Estimates, from a fitted model

Columns: ML-estimated atomic volume [Å³]; ML-estimated tensile modulus [GPa]; ML-estimated bulk modulus [gigapascals]
AsH₃KNO₃ 12.53 29 22.3
CuH₁₂C₄N₅Br₃ 11.75 18 13.3
GaLi₂O₁₂Si₄Tb 11.71 140 107
K₅ORb₃ 63.3 3.9 4.51
Ag₂FePbS₄ 23.2 40 52
GaO₆SbSr₂ 12.14 220 172
Tl₀.₉Ag₀.₁I 37.4 21 17.9
LaGaRh 21.0 68 87